Estimated by a model fitted to DFT

cubic Co2MnSi(110)/fcc Al(110) by ML-r²SCAN+rVV10 → work per unit area to separate the interface into two free surfaces 3.47 J m⁻²
Ce(111) on top of Sr2TiO4(001) by ML-r²SCAN+rVV10 (remark: this method failed a lab check: a work of adhesion's change between two substrates) → reversible work per unit area to separate the interface into two free surfaces 1.69 J m⁻²
cubic CoAl(100)/cubic FeCo(110) by ML-r²SCAN+rVV10 → work per unit area to separate the interface into two free surfaces 4.64 J m⁻²
Fm-3m ThN(100) on P21/m Pt6Si5(001) by ML-r²SCAN+rVV10 → work per unit area to separate the interface into two free surfaces 2.89 J m⁻²
perovskite YScO3(110)/perovskite LaRhO3(110) by ML-r²SCAN+rVV10 → work per unit area to separate the interface into two free surfaces 2.05 J m⁻²
hexagonal YCu5(0001)/tetragonal Ca2ZnN2(001) by ML-r²SCAN+rVV10 (remark: this method failed a lab check: work of separation) → work per unit area to separate the interface into two free surfaces 1.33 J m⁻²
Pm-3n Nb3Te(110) on F-43m YPtSb(110) by ML-r²SCAN+rVV10 (remark: this method failed a lab check: work of separation) → work per unit area to separate the interface into two free surfaces 2.91 J m⁻²
tetragonal RbAlF4(100)/tetragonal RbN3(101) by ML-r²SCAN+rVV10 → work per unit area to separate the interface into two free surfaces 0.56 J m⁻²
orthorhombic KNbO3(100)/rhombohedral NaHoS2(10-14) by ML-r²SCAN+rVV10 → work per unit area to separate the interface into two free surfaces 0.48 J m⁻²
Na(110) on top of WO2(111) by ML-r²SCAN+rVV10 (remark: this method has passed no lab check, and failed one on pairs that react) → reversible work per unit area to separate the interface into two free surfaces 1.07 J m⁻²
P63/mmc Ti(10-11) on P4/mbm Mo3B2(110) by ML-r²SCAN+rVV10 → work per unit area to separate the interface into two free surfaces 5.85 J m⁻²
cubic GeTe(110)/cubic CsPbF3(110) by ML-r²SCAN+rVV10 → work per unit area to separate the interface into two free surfaces 0.35 J m⁻²
orthorhombic ZrSi(010)/tetragonal Cu2ZnGeSe4(001) by ML-r²SCAN+rVV10 (remark: this method failed a lab check: work of separation) → work per unit area to separate the interface into two free surfaces 1.56 J m⁻²
cubic Li2Se(110)/tetragonal LaOBr(001) by ML-r²SCAN+rVV10 → work per unit area to separate the interface into two free surfaces 0.35 J m⁻²
cubic MgPd(110)/tetragonal NbPd3(101) by ML-r²SCAN+rVV10 → work per unit area to separate the interface into two free surfaces 3.44 J m⁻²
cubic Ti2C(111)/hexagonal ScB2(0001) by ML-r²SCAN+rVV10 → work per unit area to separate the interface into two free surfaces 8.64 J m⁻²